AlScRb₂O₄(010) surface (Pca2₁) by ML-DFT-r2SCAN → valence band maximum below the vacuum level 3.88 eV
a-HfO₂/Be₃Re interface by ML-DFT-r2SCAN (remark: a learned potential made the glass; this method failed a lab check) → eWF 3.62 eV